Values estimated by a neural network for possibly hypothetical materials (not first-principles results):

compound	space group	system	functional	remark	transition level above valence band (+1/0) [eV]
cubic Cu3NbSe4 (copper niobium selenide)	P-43m	selenium vacancy defect (Vac_Se)	ML-HSE06 hybrid DFT	further charges may be stable	0.94
orthorhombic Zn2SnO4 (zinc orthostannate)	Cmmm	antimony at the tin position (Sb_Sn)	ML-DD-RSH-CAM	further charges may be stable	3.84
orthorhombic Li5AlO4 (pentalithium aluminate)	Pbca	boron at the oxygen position (B_O)	ML-r2SCAN with HSE06 band edges	further charges may be stable	2.79
cubic ordered Mg0.75Hg0.25Te	P-43m	mercury interstitial (Hg_i)	ML-HSE06 hybrid DFT	further charges may be stable	1.54
rhombohedral Sc2Ca2O5	R-3m	fluorine at the oxygen position (F_O)	ML-r2SCAN+rVV10 with HSE06 band edges	further charges may be stable	4.81
orthorhombic TiCd2O4	Pnma	titanium antisite on the cadmium site (Ti_Cd)	ML-HSE06 hybrid DFT	further charges may be stable	3.57
tetragonal SrWO4 (strontium tungstate)	P4/nbm	chlorine at the oxygen position (Cl_O)	ML-HSE06 hybrid DFT	further charges may be stable	3.63
cubic AuCaBaSb	F-43m	gold vacancy defect (Vac_Au)	ML-HSE06 hybrid DFT	further charges may be stable	0.63